Crystal & Symmetry & Functional & Result \\
\hline
Na$_2$V$_6$O$_{13}$ & Cmcm & ML-r²SCAN & J$_s$ 0.008 T \\
Ga$_4$Se$_3$I$_6$ & Pnnm & ML-r²SCAN & predicted min. direct gap 2.07 eV \\